Machine-learning estimates, not calculations

When a defect pair of Hf-site La and a missing Hf atom in ferroelectric orthorhombic HfO₂ is calculated with ML-predicted HSE, the Eb (positive = bound) for neutral pair from neutral constituents is 1.28 eV.